{"compound": "SnTi3O8", "space_group": "P-1", "system": "neutral O vacancy, O-rich", "method": "ML-DFT-r2SCAN", "defect formation enthalpy ΔHf [eV]": 3.7}
{"compound": "Ti₃GeCN", "space_group": "#164", "method": "ML-DFT-r2SCAN", "predicted energy band gap [eV]": 0.0}
{"compound": "Mg₃S₇", "space_group": "#119", "method": "ML-r2SCAN+U+rVV10", "average electron effective mass [m₀]": 0.7}
{"compound": "Gd4Al9GaSi9GePd12", "space_group": "P4mm", "method": "ML-DFT-r2SCAN", "electron-phonon resistivity at 300 K [μΩ cm]": 26}